Estimated by a model fitted to DFT

Q: What does ML-HSE06 give for B on Ga's site next to Li on Ga's site in beta-Ga2O3 (C2/m)?
A: The binding energy ((B_Ga-Li_Ga)^{1-} from B_Ga^{0} + Li_Ga^{1-}, energy cost of separating the pair) is 0.51 eV.

Task: estimate the ML-HSE06 result for the (F_C + Pd_Si) complex in 4H-SiC.
Answer: binding energy (neutral pair from neutral constituents, energy cost of separating the pair) 4.36 eV

Q: What does surrogate HSE06 give for the (C_Ga + Ga_i) complex in alpha-GaN?
A: The binding energy (neutral pair from neutral constituents, energy cost of separating the pair) is 4.29 eV.

Q: What does surrogate HSE06 give for Ca on Hf's site next to Ca on Hf's site in monoclinic HfO2 (P21/c)?
A: The binding energy ((Ca_Hf-Ca_Hf)^{1-} from Ca_Hf^{1-} + Ca_Hf^{0}, energy cost of separating the pair) is 1.07 eV.

Q: What does surrogate HSE06 give for the (C_O + Se_O) complex in theta-Al2O3?
A: The binding energy ((C_O-Se_O)^{1-} from C_O^{1-} + Se_O^{0}, energy cost of separating the pair) is 0.44 eV.

Task: estimate the ML-predicted HSE06 result for the (Ag_Si + Ni_i) complex in Si-I.
Answer: binding energy (Fermi energy at the conduction band edge, energy cost of separating the pair) 0.87 eV

Task: estimate the ML-HSE06 result for the (In_Zr + Nb_Zr) complex in monoclinic ZrO2.
Answer: binding energy ((In_Zr-Nb_Zr)^{1+} from In_Zr^{0} + Nb_Zr^{1+}, energy cost of separating the pair) 0.13 eV